According to ML-r²SCAN+rVV10 and r²SCAN, Na₃Ca₃GaP₄ (sodium calcium gallium phosphide) in P6₃mc has an electron polaron mass of 0.383 m_e.
According to ML-r2SCAN, KCoH2 in Cmcm has a Young's modulus of 34.6 GPa.
At the ML-r²SCAN+U level, Zn₂CuO₄ (zinc copper oxide) in P4₁22 shows a Young's modulus of 147 GPa.
At the ML-r2SCAN level, PuAlO4 in Cmmm shows a hole density of states mass of 3.19 m_e.
At the ML-r2SCAN level, La₆Pd₂N (lanthanum palladium nitride) in P2₁/c shows a reflectance (650 nm) of 60.3 %.
According to ML-r²SCAN+rVV10 shifted to the HSE06 gap, KPaP₂ (potassium protactinium phosphide) in R3̄m has a birefringence at 589 nm of 1.38.
According to ML-r2SCAN, Sn₂Mg₂As₃P in C2 (at 300 K) has a median lifetime (heat carriers) of 89 ps.
At the ML-r2SCAN level, CaCr2C2 in Cmc21 shows a magnetisation of 0.007 T.